Crystal  Space group  Theory  Estimated band gap [eV]
monoclinic Cs2WO4  C2/m, #12  ML-G0W0 with spin-orbit coupling  7.46
rhombohedral K3TaTeSe3  R3m, #160  ML-HSE06 hybrid DFT  2.71
orthorhombic ZnMgGeSiN4  Pmc21, #26  ML-HSE06 hybrid DFT  4.04
rhombohedral Ag24Se8ClF7  R3, #146  ML-HSE06 hybrid DFT  0.98
GeTe2Se4O4  P-1  ML-DD-r2SCANH with spin-orbit coupling  1.94
Sr3Ca2(VO4)3F  P63/m  ML-HSE06 hybrid DFT  5.61
triclinic C39H31NO4S  P1, #1  ML-HSE06 hybrid DFT  3.30
tetragonal CaNi3CoO8  P4/mmm, #123  ML-HSE06 hybrid DFT  0.65
hexagonal CsRb4KBi2  P-6m2, #187  ML-HSE06 hybrid DFT  0.23
K2InVCl6  P-1  ML-HSE06 hybrid DFT  1.62
Na2LiInF6  Fm-3m  ML-HSE06 hybrid DFT  7.49
Fe3GaO6  R-3  an ML model of an optimally tuned hybrid with spin-orbit coupling  3.35